Surrogate-model predictions

ML-estimated r²SCAN+rVV10 gives a hexagonal molybdenum ditelluride (0001)/orthorhombic SrCaSi(001) stack an ideal work of separation (W_sep) of 0.7 J m-2.
ML-estimated r²SCAN+rVV10 gives P-3m1 La2O3(01-11) on Pmc21 AlGaN2(100) [wurtzite (11-20)] an ideal work of separation (W_sep) of 2.2 J m-2.
ML-estimated r²SCAN+rVV10 predicts that P4/nmm PrOI(001) on F-43m BP(110) has an ideal work of separation (W_sep) of 0.2 J m-2.
ML-estimated r²SCAN+rVV10 predicts that tungsten(110)/tantalum hemicarbide (011̄2) (anti-CdI2 type) (remark: this method has passed no lab check, and failed one on pairs that react) has a separation work of 4.3 J m-2.